A machine-learned model estimated all of the following values to approximate the stated functional; they are not calculations or measurements. Some random noise has been added.

Within the estimated r2SCAN approximation, the interface segregation energy for C occupying one Si site at the interface of Li (bcc) on SiGe(110) (remark: an idealized interface) takes the value -0.9 eV.
For a system consisting of substitutional Br on the O site and Si on the O sublattice on neighbouring sites in ZnO, the estimated HSE06 neutral complex binding energy is 1.4 eV.
Applied to the Ag(111)/SiO2(101) (α-cristobalite structure) boundary decorated with C impurities at 7.3e14 cm⁻² (remark: not checked against measurements), estimated r2SCAN gives the relaxed work of separation (cost per unit area of detaching the film, with the impurity on the more favourable face) as 0.0 J/m2.
Within estimated r2SCAN, the dopant segregation energy (best interface site relative to the semiconductor interior, negative if the interface is preferred) for an extra Al atom between lattice sites at the buried interface of YGa-covered Ge(001) (remark: an idealized interface) comes to about -3.1 eV.
For the nearest-neighbour pair of Si occupying one B site and a single vanadium interstitial in zinc-blende BAs, the binding energy (drop in energy from two distant neutral defects to one neutral pair) expected from estimated HSE06 is about 0.0 eV.
If you need the relaxed interfacial work of separation for the TiN(001)/C40-type TaSi2(10-11) junction incorporating Cl at 11.7 atoms per nm² (remark: this method has passed no lab check, and failed one on pairs that react), estimated r2SCAN+rVV10 gives 1.2 J/m².
Note that the estimated HSE06 pair binding energy (energy of the isolated neutral defects minus that of the neutral pair) for an empty Ge lattice site in germanium after capturing interstitial Ru is about 3.0 eV.
For the binding energy of a single H atom replacing O and interstitial C side by side in bixbyite In2O3 (remark: all defects neutral), estimated HSE06 yields 0.6 eV.
Modelling the nearest-neighbour configuration of Fe at a site normally held by W and Al at an interstitial site in bulk 2H-WS2 with estimated HSE06, one finds that the neutral complex binding energy is 2.1 eV.
Next is O on the Te sublattice next to an extra Sc atom between lattice sites in ZnTe (F-43m), where estimated HSE06 puts the pair binding energy (energy of the isolated neutral defects minus that of the neutral pair) at 0.7 eV.
The separation energy per unit area (after relaxation, impurity kept on the side that minimizes the energy) that estimated r2SCAN+rVV10 assigns to the Ir(001)/LaAlO3(11-20) (rhombohedral perovskite structure) interface after the addition of an amount of F equivalent to 0.81 ML (remark: this method failed a lab check: a work of adhesion's change between two substrates) is 2.8 J/m2.
For Bi at a site normally held by Ge sitting between the TaGe2 film and the Ge(111) surface (remark: an idealized interface), we find the estimated r2SCAN bulk-to-interface segregation energy to be about -1.19 eV.
With estimated r2SCAN+rVV10, the work of separation for a film of Au(001) on rock salt-type TaC(001) with H at an areal density of 12.6 nm^-2 at the interface (remark: this method has passed no lab check, and failed one on pairs that react) is 1.45 J/m².
